Values estimated by a neural network for materials that may not exist (not simulated directly)

compound, space group, functional, result
LaNiZn11 intermetallic, C2/m, ML-r²SCAN, estimated band-gap energy 0.0 eV
Ge2MnSe4 (0 0 1), Cc, an ML model of the study of adsorption in HSE06+D4 (starting from r2SCAN+rVV10's structures), adsorption energy E_ads of CO calculated using HSE06 with the D4 dispersion correction -0.3 eV